ML-DFT-r2SCAN predicts that intermetallic CaPd [No. 63] has a resistivity ρ at 300 K of 13.7 μΩ·cm.
ML-DFT-r2SCAN gives ordered Sc2TaAl5.4In3.6 [No. 123] a resistivity ρ at 300 K of 36.0 μΩ·cm.
ML-DFT-r2SCAN gives ordered CaHf0.5Ti0.5As2 [No. 10] a resistivity ρ at 300 K of 45.7 μΩ·cm.
ML-DFT-r2SCAN gives ScTi3N3 (scandium titanium nitride) [No. 8] a resistivity ρ at 300 K of 45.8 μΩ·cm.
ML-PBEsol + spin-orbit coupling gives intermetallic Ca2NbIn5Ni4 [No. 180] a resistivity ρ at 300 K of 63 μΩ·cm.
ML-DFT-r2SCAN predicts that Ba6Na20Ti4N5 (barium sodium titanium nitride) [No. 164] has a resistivity ρ at 300 K of 18.3 μΩ·cm.
ML-DFT-r2SCAN gives YTmAl3ReB3 [No. 38] a resistivity ρ at 300 K of 43.5 μΩ·cm.
ML-DFT-PBEsol gives LaScGe (lanthanum scandium germanide) [No. 129] a resistivity ρ at 300 K of 96 μΩ·cm.
ML-DFT-r2SCAN predicts that Li2Nd2MnAl9Zn4 [No. 166] has a resistivity ρ at 300 K of 33.5 μΩ·cm.
ML-DFT-PBEsol gives intermetallic Fe3In [No. 225] a resistivity ρ at 300 K of 14.5 μΩ·cm.
ML-DFT-PBEsol predicts that intermetallic Co2ZrSn [No. 225] has a resistivity ρ at 300 K of 30.0 μΩ·cm.
ML-DFT-r2SCAN gives intermetallic TaW4Mo3 [No. 47] a resistivity ρ at 300 K of 5.1 μΩ·cm.
ML-DFT-r2SCAN predicts that intermetallic Zn3In5 [No. 2] has a resistivity ρ at 300 K of 15.1 μΩ·cm.
ML-DFT-r2SCAN gives NiPdTe4 (nickel palladium telluride) [No. 166] a resistivity ρ at 300 K of 25.2 μΩ·cm.
ML-DFT-PBEsol gives LaB (lanthanum boride) [No. 63] a resistivity ρ at 300 K of 39.4 μΩ·cm.
ML-DFT-PBEsol predicts that intermetallic NbGaCo [No. 63] has a resistivity ρ at 300 K of 44.0 μΩ·cm.
ML-DFT-r2SCAN predicts that HfLiN [P4/nmm] has a resistivity ρ at 300 K of 18.9 μΩ·cm.
ML-DFT-PBEsol gives intermetallic V4W4Mo [No. 139] a resistivity ρ at 300 K of 9.2 μΩ·cm.
ML-DFT-r2SCAN gives RbSb5 (rubidium antimonide) [No. 25] a resistivity ρ at 300 K of 58 μΩ·cm.
ML-DFT-r2SCAN predicts that intermetallic BaNiSn [No. 194] has a resistivity ρ at 300 K of 52 μΩ·cm.
ML-DFT-r2SCAN gives intermetallic ThCoAu [No. 189] a resistivity ρ at 300 K of 46.0 μΩ·cm.
ML-DFT-r2SCAN predicts that HfSi12 (hafnium silicide) [No. 225] has a resistivity ρ at 300 K of 44.5 μΩ·cm.
ML-DFT-r2SCAN gives intermetallic Mn4Co5Ga [No. 139] a resistivity ρ at 300 K of 32.4 μΩ·cm.
ML-PBEsol + spin-orbit coupling gives TiSeS [No. 160] a resistivity ρ at 300 K of 78 μΩ·cm.